Surrogate-model predictions

Task: estimate the ML-predicted HSE06 hybrid DFT result for the (Ga_Si + Pd_Si) complex in 4H-SiC [P6_3mc].
Answer: association energy (positive if bound) for neutral pair from neutral constituents 0.54 eV

Q: What does estimated HSE06 hybrid DFT give for the (Br_O + Li_Cu) complex in Cu2O [Pn-3m]?
A: The association energy (positive if bound) for (Br_O-Li_Cu)^+1 formed from Br_O^+1 + Li_Cu^0 is 0.34 eV.

Task: estimate the ML-estimated HSE06 hybrid DFT result for the (Al_Mo + Sr_Mo) complex in 2H-MoS2 [P6_3/mmc].
Answer: association energy (positive if bound) for (Al_Mo-Sr_Mo)^-2 formed from Al_Mo^-1 + Sr_Mo^-1 0.9 eV

Q: What does surrogate HSE06 hybrid DFT give for the (Ga_Zr + Zn_Zr) complex in monoclinic ZrO2?
A: The association energy (positive if bound) for (Ga_Zr-Zn_Zr)^-1 formed from Ga_Zr^-1 + Zn_Zr^0 is 0.94 eV.

Task: estimate the ML-HSE06 hybrid DFT result for the (Mg_Ge + N_i) complex in quartz-type GeO2.
Answer: association energy (positive if bound) for neutral pair from neutral constituents 3.15 eV

Q: What does surrogate HSE06 hybrid DFT give for the (F_i + Li_i) complex in diamond-cubic Ge?
A: The association energy (positive if bound) for EF = Ev + Eg/2 is 0.55 eV.

Task: estimate the ML-estimated HSE06 hybrid DFT result for interstitial H next to interstitial K in wurtzite GaN [P63mc].
Answer: association energy (positive if bound) for (H_i-K_i)^0 formed from H_i^-1 + K_i^+1 0.93 eV

Task: estimate the surrogate HSE06 hybrid DFT result for the (C_O + La_Zn) complex in wurtzite ZnO.
Answer: association energy (positive if bound) for EF = Ev + Eg/2 0.11 eV

Q: What does ML-estimated HSE06 hybrid DFT give for Al on Hf's site next to interstitial Cu in monoclinic HfO2 [P21/c]?
A: The association energy (positive if bound) for (Al_Hf-Cu_i)^+1 formed from Al_Hf^-1 + Cu_i^+2 is 1.53 eV.

Task: estimate the estimated HSE06 hybrid DFT result for the (Lu_Sn + P_Sn) complex in tetragonal rutile SnO2.
Answer: association energy (positive if bound) for neutral pair from neutral constituents 3.02 eV

Q: What does ML-HSE06 hybrid DFT give for the (Mg_Si + Na_i) complex in ZrSiO4 [I4_1/amd]?
A: The association energy (positive if bound) for (Mg_Si-Na_i)^-1 formed from Mg_Si^-2 + Na_i^+1 is 1.13 eV.

Q: What does ML-estimated HSE06 hybrid DFT give for the (S_P + C_i) complex in zinc-blende InP?
A: The association energy (positive if bound) for (S_P-C_i)^+1 formed from S_P^+1 + C_i^0 is 0.27 eV.

Task: estimate the estimated HSE06 hybrid DFT result for the (Be_W + Ga_S) complex in 2H-WS2 [P6_3/mmc].
Answer: association energy (positive if bound) for (Be_W-Ga_S)^0 formed from Be_W^-1 + Ga_S^+1 2.02 eV

Q: What does ML-predicted HSE06 hybrid DFT give for C on La's site next to Si on La's site in hexagonal La2O3 [P-3m1]?
A: The association energy (positive if bound) for neutral pair from neutral constituents is 2.46 eV.

Task: estimate the ML-HSE06 hybrid DFT result for the (K_Zr + H_i) complex in ordered Hf0.5Zr0.5O2 [Pc] (ordered alloy structure).
Answer: association energy (positive if bound) for (K_Zr-H_i)^-4 formed from K_Zr^-3 + H_i^-1 0.32 eV

Task: estimate the ML-predicted HSE06 hybrid DFT result for the (Se_C + Si_C) complex in diamond (C).
Answer: association energy (positive if bound) for p-type limit, EF = Ev -0.85 eV

Task: estimate the surrogate HSE06 hybrid DFT result for the (F_S + Sb_Zn) complex in sphalerite (ZnS).
Answer: association energy (positive if bound) for p-type limit, EF = Ev 0.06 eV

Task: estimate the surrogate HSE06 hybrid DFT result for the (Ca_Ga + Co_i) complex in beta-Ga2O3.
Answer: association energy (positive if bound) for (Ca_Ga-Co_i)^0 formed from Ca_Ga^-1 + Co_i^+1 0.59 eV

Task: estimate the estimated HSE06 hybrid DFT result for the (N_O + Y_Si) complex in Si2N2O [Cmc2_1].
Answer: association energy (positive if bound) for (N_O-Y_Si)^+3 formed from N_O^+1 + Y_Si^+1 + h⁺ 2.41 eV

Task: estimate the surrogate HSE06 hybrid DFT result for the (Zn_Si + K_i) complex in diamond cubic Si [Fd-3m].
Answer: association energy (positive if bound) for neutral pair from neutral constituents 1.61 eV

Q: What does ML-predicted HSE06 hybrid DFT give for the (Ba_Al + Zn_Al) complex in alpha-Al2O3 [R-3c]?
A: The association energy (positive if bound) for (Ba_Al-Zn_Al)^-1 formed from Ba_Al^0 + Zn_Al^-1 is 0.5 eV.

Q: What does ML-HSE06 hybrid DFT give for the (Fe_i + Li_i) complex in C-type Y2O3?
A: The association energy (positive if bound) for (Fe_i-Li_i)^+3 formed from Fe_i^+2 + Li_i^+1 is -0.42 eV.

Task: estimate the estimated HSE06 hybrid DFT result for the (Cu_In + Be_i) complex in c-In2O3.
Answer: association energy (positive if bound) for (Cu_In-Be_i)^+2 formed from Cu_In^0 + Be_i^+2 0.68 eV

Task: estimate the ML-HSE06 hybrid DFT result for the (Ag_Ga + Cd_Ga) complex in InGaZnO4 [P2/m] (ordered alloy structure).
Answer: association energy (positive if bound) for (Ag_Ga-Cd_Ga)^0 formed from Ag_Ga^0 + Cd_Ga^0 0.44 eV

Task: estimate the ML-predicted HSE06 hybrid DFT result for the (P_Ga + Li_i) complex in zinc-blende GaAs.
Answer: association energy (positive if bound) for neutral pair from neutral constituents 0.39 eV

Q: What does ML-predicted HSE06 hybrid DFT give for B on Ga's site next to interstitial Cu in CuAu-I ordered InGaAs2 [P-4m2] (an ordered alloy)?
A: The association energy (positive if bound) for neutral pair from neutral constituents is 0.08 eV.

Q: What does ML-estimated HSE06 hybrid DFT give for Hf on Sn's site next to interstitial H in alpha-SnO [P4/nmm]?
A: The association energy (positive if bound) for n-type limit, EF = Ec is 0.15 eV.

Q: What does estimated HSE06 hybrid DFT give for the (P_Ga + Te_Sb) complex in zinc-blende GaSb?
A: The association energy (positive if bound) for neutral pair from neutral constituents is 0.55 eV.

Task: estimate the ML-estimated HSE06 hybrid DFT result for the (Sb_Si + Ni_i) complex in zinc-blende Si0.5Ge0.5 [F-43m] (ordered alloy structure).
Answer: association energy (positive if bound) for p-type limit, EF = Ev -0.11 eV

Q: What does ML-HSE06 hybrid DFT give for the (Cd_Al + Sr_Al) complex in zinc-blende AlAs?
A: The association energy (positive if bound) for (Cd_Al-Sr_Al)^-1 formed from Cd_Al^-1 + Sr_Al^0 is 0.08 eV.